Surrogate-model predictions

With ML-predicted r2SCAN+rVV10, we obtain for cubic Th (100)/hexagonal WN (10-10) a W_sep of 3.1 J m⁻².

Calculations on Im-3m Cr(100) on P63/mmc BaAgP(10-12) with ML-predicted r2SCAN+rVV10 (remark: this method failed a lab check: work of separation) yield a W_sep of 1.6 J m⁻².

Calculations on Pm-3m ErMg(100) on Pbca HfO2(010) with ML-predicted r2SCAN+rVV10 (remark: this method failed a lab check: work of separation) yield a W_sep of 3 J m⁻².

With ML-predicted r2SCAN+rVV10, we obtain for hexagonal V₂GaC (0001)/TiSi₂ (010) [Cmcm] a W_sep of 5 J m⁻².

Calculations on tetragonal Ta₂Si (211)/hexagonal Co (10-11) with ML-predicted r2SCAN+rVV10 yield a W_sep of 4.6 J m⁻².

Calculations on B₂O₃ (01−11) with a Bi (0001) overlayer with ML-predicted r2SCAN+rVV10 (remark: this method failed a lab check: a work of adhesion's change between two substrates) yield a W_sep of 0.2 J m⁻².

Calculations on orthorhombic YCrO₃ (100)/cubic GaP (110) with ML-predicted r2SCAN+rVV10 yield a W_sep of 1.6 J m⁻².

Calculations on P63/mmc Zr(10-11) on I4/mcm Nb5Ge3(110) with ML-predicted r2SCAN+rVV10 yield a W_sep of 3.8 J m⁻².

Calculations on trigonal Ta₂C (01-11)/tetragonal AgGaTe₂ (110) with ML-predicted r2SCAN+rVV10 (remark: this method failed a lab check: work of separation) yield a W_sep of 1.6 J m⁻².

Calculations on tetragonal Hf₃Ge₂ (110)/monoclinic Ta₆S (001) with ML-predicted r2SCAN+rVV10 yield a W_sep of 4.5 J m⁻².

Calculations on tetragonal CuAlTe₂ (110)/tetragonal Cu₂CdGeTe₄ (110) with ML-predicted r2SCAN+rVV10 yield a W_sep of 0.8 J m⁻².

With ML-predicted r2SCAN+rVV10, we obtain for cubic LaPt₂ (100)/cubic LiCl (100) (remark: this method failed a lab check: work of separation) a W_sep of 0.8 J m⁻².